* GaAs(111)B (F-43m) contacted by Ti3O(0001) (P-31c): ML-r2SCAN+rVV10 with HSE06 band edges (remark: this method failed a lab check) φ_Bn 0.84 eV